At the ML-HSE level, trigonal BiAlSbO6 (P-31c, no. 163) shows a predicted bandgap energy of 0.0 eV. At the ML-HSE level, monoclinic Na3CoF7 (Cm, no. 8) shows a predicted bandgap energy of 2.8 eV. At the ML-DD-r²SCANH with spin-orbit coupling level, Ba3CdTa2O9 (P-3m1) shows a predicted bandgap energy of 6.0 eV. According to ML-HSE, CdSb2O2(BiO4)2 (P1) has a predicted bandgap energy of 1.9 eV.